Approximate values from a learned model for materials that may not exist (not first-principles results).

Calculations on amorphous 48.4SrO–24.2Ta$_{2}$O$_{5}$–27.3SiO$_{2}$ (mol%) with ML-r2SCAN meta-GGA (remark: a learned potential made the glass) yield a predicted gap with tail states of 4.02 eV.

With ML-HSE06 hybrid DFT, we obtain for amorphous 65.5SiO$_{2}$–21.2Al$_{2}$O$_{3}$–13.3MgO (mol%) (remark: a learned potential made the glass) a predicted gap with tail states of 5.63 eV.

With ML-HSE06 hybrid DFT, we obtain for a-As$_{24}$Sb$_{7}$Se$_{56}$S$_{13}$ (remark: a learned potential made the glass) a predicted gap without tail states of 2.09 eV.

With ML-r2SCAN meta-GGA, we obtain for amorphous Al73La15Y6S6 oxide (remark: a learned potential made the glass) a predicted gap with tail states of 4.20 eV.

With ML-HSE06 hybrid DFT, we obtain for amorphous 79Ga$_{2}$O$_{3}$–21Sc$_{2}$O$_{3}$ (mol%) (remark: a learned potential made the glass) a predicted gap with tail states of 4.36 eV.

Calculations on amorphous 77.6Al$_{2}$O$_{3}$–6.5Y$_{2}$O$_{3}$–13.1SiO$_{2}$–2.8Sc$_{2}$O$_{3}$ (mol%) with ML-HSE06 hybrid DFT (remark: a learned potential made the glass) yield a predicted gap with tail states of 5.34 eV.

Calculations on amorphous Ta55Si42Al3 oxide with ML-HSE06 hybrid DFT (remark: a learned potential made the glass) yield a predicted gap with tail states of 4.96 eV.

With ML-HSE06 hybrid DFT, we obtain for a-Si$_{0.67}$Ta$_{0.19}$Al$_{0.14}$O$_{1.165}$N$_{0.574}$ (remark: a learned potential made the glass) a predicted gap with tail states of 3.51 eV.